{"compound": "orthorhombic Ba₄As₂Se", "space_group": "Pnma", "method": "ML-r2SCAN+rVV10", "conduction-band effective mass [m0]": 0.52}
{"compound": "SbOF3", "space_group": "C2/c", "method": "ML-r2SCAN+U+rVV10", "conduction-band effective mass [m0]": 0.64}